Neural-network predictions for known or invented materials (not calculations):

Task: estimate the ML-r2SCAN+D3 result for amorphous Te-Si-S-Ge-P (22 at.% Si, 13 at.% S, 12 at.% Ge and 8 at.% P, balance Te) (remark: a learned potential made the glass).
Answer: formation energy -0.07 eV atom⁻¹